Machine-learning estimates for materials that may not exist:

crystal  functional  remark  work of separation [J/m²]
K(110) on a MoN(10−10) substrate  ML-r²SCAN+rVV10  this method failed a lab check  1.05